Estimates, from a fitted model

Columns: ML-estimated fundamental gap [eV]; ML-estimated hardness H [GPa]; ML-estimated melting point [kelvins]; ML-estimated Debye temperature [K]
AgAlBaSe3 is 2.55, 1.78, 1268, 207
Nb4K2O11 is 3.59, 5.8, 1670, 410
Sr2.55Ca0.45Te4O11 is 3.80, 3.28, 1226, 268
Ir0.58Rh0.36Se1.88S0.12 is 0.64, 4.54, 1386, 244
AgY0.8Fe0.2SiS4 (P21/c) is 2.00, 2.88, 1313, 281
LaAgS3 is 1.84, 1.74, 1273, 255
PdSeCl4 is 1.94, 1.18, 495, 149
Al2BaSe4 (Cccm) is 4.20, 2.05, 1474, 224